Machine-learning estimates, not calculations

rock-salt MgO, single S atom replacing O directly beside an interstitial Ni atom
functional: surrogate HSE06
binding energy, neutral complex from neutral partners: 0.41 eV

zinc-blende GaAs, nearest-neighbour configuration of the Cu_Ga substitutional defect and the Mn_i defect
functional: ML-predicted HSE06
reaction energy gain for Cu_Ga(-2) + Mn_i(+1) → Cu_Ga–Mn_i(-1): 1.07 eV

monoclinic ZrO2, Al_Zr-Li_i complex
functional: ML-HSE06
reaction energy gain for Al_Zr(0) + Li_i(+1) → Al_Zr–Li_i(+1): 0.75 eV

rutile SnO2 [P42/mnm], Ag occupying one Sn site with the F_O substitutional defect as its nearest neighbour
functional: surrogate HSE06
binding energy evaluated at mid-gap: 1.5 eV

β-Si3N4, N substituting for Si paired with Sn in place of one Si atom
functional: ML-HSE06
association energy for N_Si(-3) + Sn_Si(0) → N_Si–Sn_Si(-3): 0.79 eV

beta-Ga2O3, Na on Ga's site next to interstitial H
functional: ML-estimated HSE06
binding energy (attraction positive) for Na_Ga(-1) + H_i(+1) → Na_Ga–H_i(0): 1.12 eV

Hf0.5Zr0.5O2 in hafnia's polar orthorhombic form, with Hf and Zr in alternate (001) planes, Al_Hf-B_Zr complex
functional: ML-estimated HSE06
association energy for Al_Hf(0) + B_Zr(0) → Al_Hf–B_Zr(0): 1.16 eV

wurtzite GaN, nearest-neighbour configuration of Ba on the Ga sublattice and the Fe_Ga substitutional defect
functional: ML-HSE06
binding energy for Ba_Ga(-1) + Fe_Ga(0) → Ba_Ga–Fe_Ga(-1): 0.17 eV

w-AlN, iodine in place of one nitrogen atom beside an iron atom occupying an aluminum site
functional: ML-predicted HSE06
reaction energy gain for Fe_Al(0) + I_N(+2) → Fe_Al–I_N(+2): 0.41 eV

orthorhombic Si2N2O, complex of an extra, interstitial H atom and a K atom at an interstitial site
functional: surrogate HSE06
energy lowering upon pairing, H_i(+1) + K_i(+1) → H_i–K_i(+2): -0.53 eV

α-quartz SiO2, As occupying one O site in the first coordination shell of a single B atom replacing Si
functional: ML-HSE06
binding energy evaluated at the valence band's top: 4.95 eV

alpha-Al2O3 [R-3c], Mn on Al's site next to interstitial H
functional: ML-predicted HSE06
reaction energy gain for Mn_Al(+2) + H_i(+1) → Mn_Al–H_i(+3): -0.7 eV

monoclinic HfO2, Lu replacing a Hf atom paired with an extra, interstitial O atom
functional: ML-estimated HSE06
binding energy with the Fermi level at the conduction band's bottom: -0.13 eV

hexagonal La2O3, vacancy left by a missing O atom immediately neighbouring Nb on the La sublattice
functional: surrogate HSE06
binding energy associated with Nb_La(+2) + v_O(+2) → Nb_La–v_O(+4): 0.19 eV

rutile GeO2, selenium in place of one oxygen atom paired with a chromium atom at an interstitial site
functional: ML-HSE06
binding energy (positive if they attract) (Se_O(+2) + Cr_i(+3) → Se_O–Cr_i(+5)): -1.04 eV

diamond cubic Si, interstitial Cr next to interstitial Fe
functional: ML-estimated HSE06
binding energy (positive if they attract) (Cr_i(+1) + Fe_i(+1) → Cr_i–Fe_i(+2)): 0.14 eV

bixbyite In2O3, C on O's site next to interstitial Cr
functional: estimated HSE06
pair binding energy at total charge 0: 1.73 eV

ZB InP, vacancy left by a missing P atom and substitutional La on the In site side by side
functional: ML-predicted HSE06
complex binding energy, La_In(0) + v_P(+1) → La_In–v_P(+1): 0.5 eV

zinc-blende SiGe [F-43m], first-neighbour pair formed by Ni at an interstitial site and a single Cd atom replacing Ge, an ordered alloy
functional: surrogate HSE06
binding energy of the complex formed via Cd_Ge(-2) + Ni_i(0) → Cd_Ge–Ni_i(-2): 0.31 eV

zinc-blende AlAs, Cl on As's site next to Si on As's site
functional: ML-estimated HSE06
pair binding energy at total charge -1: 0.18 eV

CaF2 [Fm-3m], substitutional niobium on the calcium sublattice beside nitrogen substituting for fluorine
functional: estimated HSE06
binding energy (Fermi level at mid-gap): 2.87 eV

fluorite CeO2, nearest-neighbor pair of a lithium atom at an interstitial site and carbon at an oxygen site
functional: ML-predicted HSE06
neutral complex dissociation energy: 1.46 eV

h-BN, substitutional iodine on the nitrogen sublattice next to a titanium atom occupying a boron site
functional: ML-estimated HSE06
binding energy (positive if they attract) (I_N(0) + Ti_B(-1) → I_N–Ti_B(-1)): 1.71 eV

zircon (ZrSiO4), Cd at a Zr site beside Be replacing a Zr atom
functional: ML-HSE06
energy gain upon Be_Zr(-1) + Cd_Zr(-2) → Be_Zr–Cd_Zr(-3): -0.01 eV

4H-SiC, Cl_C-K_i pair
functional: ML-HSE06
pair binding energy (Cl_C(-1) + K_i(+1) → Cl_C–K_i(0)): 1.13 eV

wurtzite ZnO, Br at a site normally held by O with Cu at an interstitial site as its nearest neighbour
functional: ML-estimated HSE06
stabilization energy of the pair in Br_O(+1) + Cu_i(+2) → Br_O–Cu_i(+3): -0.92 eV

tetragonal SrTiO3 [I4/mcm], Cl interstitial paired with a vanadium interstitial
functional: surrogate hybrid DFT (HSE06)
E_b (energy cost of separating the pair) for neutral defects: 0.69 eV

zircon-type HfSiO4, complex of Ag substituting for Si and Ti replacing a Hf atom
functional: ML-HSE06
defect-pair binding energy for Ag_Si(0) + Ti_Hf(0) → Ag_Si–Ti_Hf(0): 0.68 eV

2H-WS2 [P63/mmc], complex of Be at a W site and C replacing a S atom
functional: surrogate HSE06
charge-conserving binding energy for Be_W(-1) + C_S(0) → Be_W–C_S(-1): 0.59 eV

rhombohedral LaAlO3 [R-3c], C on the O site paired with the La vacancy
functional: surrogate HSE06
pair binding energy at total charge +1: 3.69 eV

sphalerite ZnTe, 1NN complex of the Ga_Zn substitutional defect with one H atom in an interstitial position
functional: estimated HSE06
binding energy when E_F lies at the valence band's top: -0.21 eV

bulk 2H-MoS2, Nb_Mo substitution next to a molybdenum vacancy
functional: estimated HSE06
binding energy (positive if they attract) (Nb_Mo(-1) + v_Mo(-1) → Nb_Mo–v_Mo(-2)): -0.25 eV